crystal	space group	method	result
Mo1 Pd2 Rh1	R3m	ML-DFT (r2SCAN)	plasma frequency 6.25 eV
Au4 Sn3 Sr2 Zr1	P-4m2	ML-DFT (r2SCAN)	plasma frequency 2.95 eV
P1 Te1 Zr2	R3m	ML-DFT (r2SCAN)	plasma frequency 4.27 eV
Mn2 Nb6 Ni10 Pt19 Rh3	Amm2	ML-DFT (r2SCAN)	plasma frequency 2.45 eV
Cu2 Ga4 Y3	C2/m	ML-DFT (r2SCAN)	plasma frequency 3.51 eV
LuRh2Tc2	I4/mmm	ML-DFT (r2SCAN)	plasma frequency 4.83 eV
Ni2 Sn4 Te1	R-3m	ML-r2SCAN+rVV10	plasma frequency 4.60 eV
Pt6 Zn5 Zr1	Cmmm	ML-DFT (r2SCAN)	plasma frequency 5.09 eV
La3 Sr4	I4/mmm	ML-DFT (r2SCAN)	plasma frequency 1.85 eV
ZrNiPt2	I4/mmm	ML-DFT (r2SCAN)	plasma frequency 4.36 eV
PtPd2Ga4	C2/m	ML-DFT (r2SCAN)	plasma frequency 5.85 eV
Ge4 Mo1 Rh2 Zr1	P4mm	ML-DFT (r2SCAN)	plasma frequency 3.16 eV
MgHfCuAs2	I-4m2	ML-DFT (r2SCAN)	plasma frequency 3.94 eV
C1 Hf2 Pt1	P6_3/mmc	ML-r2SCAN, from the Fermi surface	mean plasma frequency 4.28 eV
Ni5PtGa6	Cmmm	ML-DFT (r2SCAN)	plasma frequency 6.39 eV
Cu11 Mg1 Y1	C2/m	ML-DFT (r2SCAN)	plasma frequency 5.28 eV